Approximate values from a learned model for materials that may not exist (not simulated directly)

Compound; Space group; Method; Universal anisotropy index
La5Y2Ca; I4/mmm; ML-r2SCAN; 1.10
Y3Ge3SbS3O10; P21; ML-r2SCAN+rVV10; 0.35